Surrogate-model predictions for materials that may not exist (not simulated directly):

[ML-r2SCAN shifted to the HSE06 gap] orthorhombic BaHCl₃ (#64): birefringence at 589 nm = 0.13
[ML-DFT (r2SCAN)] Ir2PtO6 (P42/mnm): largest atomic moment = 0.21 μB
[ML-r2SCAN+rVV10 shifted to the HSE06 gap] triclinic C₁₁H₈Cl₂PdAg₂O (#2): refractive index at 589 nm = 2.1
[ML-DFT (r2SCAN)] Ca6Ru2ON6 (R-3): mean phonon frequency = 298 cm-1
[ML-DFT (r2SCAN)] TiV5Nb2 (I4/mmm): reflectance (450 nm) = 53 %
[ML-DFT (r2SCAN)] Hf3Ni3N (Fd-3m): interband ε2 (1.25 eV) = 34
[ML-DFT (r2SCAN)] tetragonal In₂Pd₅Sb (#139): unscreened plasma energy of free electrons = 5.6 eV
[ML-DD-r2SCANH with spin-orbit coupling] rhombohedral Ta₂Ba₃O₈ (#166): excess of the least direct gap over the band gap by DD-r2SCANH = 0.05 eV
[ML-DFT (r2SCAN)] tetragonal CoLa₂Ge (#123): interband ε2 (0.5 eV) = 37
[ML-DFT (r2SCAN)] orthorhombic AlAuIn (#62): colour CIELAB (L*) = 82
[ML-DFT (r2SCAN)] tetragonal lanthanum(III) phosphate (LaPO₄) (#88), neutral La vacancy (VLa), La-rich: unrelaxed formation energy = 17 eV
[ML-r2SCAN+rVV10] trigonal magnesium fluorosulfate (MgS₂O₆F₂) (#147): universal anisotropy index = 1.6
[ML-DFT (r2SCAN)] tetragonal Pt₆Sn₃AlTi₆ (#115): states at the Fermi level = 0.37 per eV per atom
[ML-DFT (r2SCAN)] SrHfF6 (P-1), (110) surface: tensile surface stress averaged over directions = 0.9 N/m
[ML-r2SCAN+rVV10] CuZn(110) on ThO2(110) (fluorite structure) (remark: this method failed a lab check): contact angle = 113 degrees
[ML-r2SCAN+rVV10] Sn3Se7 (P1): predicted least direct gap = 0.9 eV